Predictions of a model fitted to DFT

With ML-r2SCAN+rVV10, we obtain for melt-quenched amorphous 35.1Ta$_{2}$O$_{5}$·58.1TiO$_{2}$·6.8HfO$_{2}$ (remark: a learned potential made the glass) a formation energy E$_{f}$ of -3.16 eV per atom.

With ML-r2SCAN, we obtain for melt-quenched amorphous Fe$_{58}$Si$_{13}$B$_{29}$ (remark: a learned potential made the glass) a formation energy E$_{f}$ of -0.05 eV per atom.

Calculations on amorphous Nb68Ta32 oxide with ML-r2SCAN+rVV10 (remark: a learned potential made the glass) yield a formation energy E$_{f}$ of -2.89 eV per atom.

Calculations on melt-quenched amorphous 45SiO$_{2}$·30CaO·18ZrO$_{2}$·7WO$_{3}$ with ML-r2SCAN+rVV10 (remark: a learned potential made the glass) yield a formation energy E$_{f}$ of -3.17 eV per atom.